- Hg0.625Mg0.375Te/CdSe0.375Te0.625 heterostructure (substrate: CdTe(110)): ML-HSE06 with spin–orbit coupling (remark: this method failed a lab check) hole barrier from the first layer into the second 0.2 eV
- GaAs/GaAs0.4375Sb0.5625 heterostructure (substrate: GaAs(001)): ML-HSE06 with spin–orbit coupling (remark: this method failed a lab check) hole barrier from the first layer into the second -0.7 eV